compound	symmetry	theory	result
triclinic RbAuBr6	P-1, No. 2	ML-r2SCAN and r2SCAN+rVV10	high-frequency relative permittivity 4.6
SrBa2B12O21	P-1	ML-r²SCAN	high-frequency dielectric constant ε∞ (r2SCAN) 2.6